# Learned estimates of DFT results for possibly hypothetical materials (not first-principles results)

Task: estimate the ML-r2SCAN result for titanium trialuminide on H-terminated diamond(100).
Answer: interface energy 1.87 J/m²

Q: What does ML-r2SCAN give for CuSe2 on InAs(110)?
A: The interface energy is 0.19 J/m².